Estimates, from a fitted model

Columns: ML-estimated band gap [electron volts]; ML-estimated Debye temperature [kelvin]; ML-estimated shear modulus [GPa]; ML-estimated modulus of compression [gigapascals]
Sb2Se0.77S2.23 | 1.46 203 16 28.2
Rb5As4.95Se12O0.05 | 1.65 139 7.4 13.8
Be0.17Cu0.83O | 1.64 371 37 140
Li2TiTe0.96Mo0.04O6 | 3.39 587 75 112
Fe2Ge5Se5Te3 | 0.64 225 22 41.8
HgBrCl0.85I0.15 | 3.24 105 6.5 15.0
Dy2MgMnO5 [P-1, triclinic] | 3.60 445 76 149
K6Ta1.32Nb2.68S25 | 1.96 212 11 19.4